Learned estimates of DFT results for known or invented materials:

Calculations on Hg(OH)I (Cc) with ML-r²SCAN yield a hole polaron mass of 2.18 m_e.